ML estimates for materials that may not exist (not calculations)

With ML-r2SCANh, we obtain for zinc orthotitanate [#74] an electronic part of the relative permittivity (εel) of 4.6.
Calculations on MnSO4 [Cmcm] with ML-r2SCAN+U and HSE06 yield an electronic part of the relative permittivity (εel) of 2.7.
With ML-r2SCAN, we obtain for Bi2NSbSr6 [#14] an ε∞ (r2SCAN) of 9.
With ML-HSE06, we obtain for Cl9Cs3Sc2 [#167] an electronic part of the relative permittivity (εel) of 2.8.
Calculations on AlF9HfLi2 [#15] with ML-HSE06 yield an electronic part of the relative permittivity (εel) of 2.1.
With ML-HSE06, we obtain for pyroxene-type BiGaO3 an electronic part of the relative permittivity (εel) of 4.5.
Calculations on ClO20P3Sb2Sr6Ti [#194] with ML-r2SCAN yield an electronic part of the relative permittivity (εel) of 3.2.
Calculations on Ba4SeS3 [Cmmm] with ML-r2SCAN and r2SCAN+rVV10 yield an electronic part of the relative permittivity (εel) of 4.5.
With ML-r2SCAN, we obtain for Ra3V4O13 [C2/c] an ε∞ (r2SCAN) of 3.3.
Calculations on CuLa4O10PtRa2 [#65] with ML-HSE06, on the structure from r2SCAN+U yield an electronic part of the relative permittivity (εel) of 4.6.
Calculations on Br5Cs2NbS [#107] with ML-r2SCAN yield an ε∞ (r2SCAN) of 3.7.
With ML-r2SCAN, we obtain for LuAsO4 [I41/a] an ε∞ (r2SCAN) of 3.8.
Calculations on Li9Al4In3B2O18 [C2/c] with ML-HSE06 yield an electronic part of the relative permittivity (εel) of 3.0.
With ML-r2SCAN and r2SCAN+rVV10, we obtain for Ba3SnOS4 [Cmcm] an electronic part of the relative permittivity (εel) of 4.7.
Calculations on Bi2GeS4 [#166] with ML-HSE06 yield an electronic part of the relative permittivity (εel) of 14.
Calculations on BiO2SSb [#11] with ML-r2SCAN+U and HSE06 yield an electronic part of the relative permittivity (εel) of 7.0.
With ML-r2SCAN, we obtain for Li2Nb4O12Zn [#1] an ε∞ (r2SCAN) of 5.0.
With ML-HSE06, on the structure from r2SCAN+U, we obtain for gamma-magnesium orthogermanate an electronic part of the relative permittivity (εel) of 3.1.
Calculations on Cu2CdSiSe2S2 [C2] with ML-HSE06 yield an electronic part of the relative permittivity (εel) of 6.5.
With ML-r2SCAN, we obtain for Hg3BeTe4 [I-42m] an ε∞ (r2SCAN) of 12.
Calculations on GeS4Sc2 [#173] with ML-r2SCAN yield an electronic part of the relative permittivity (εel) of 9.
Calculations on AgCd2GaO4 [#121] with ML-HSE06 yield an electronic part of the relative permittivity (εel) of 4.6.
With ML-HSE06, on the structure from r2SCAN+U, we obtain for Zn3Mn9O16 [P-4m2] an electronic part of the relative permittivity (εel) of 4.6.
With ML-r2SCAN, we obtain for MgSnP2 [Cm] an ε∞ (r2SCAN) of 8.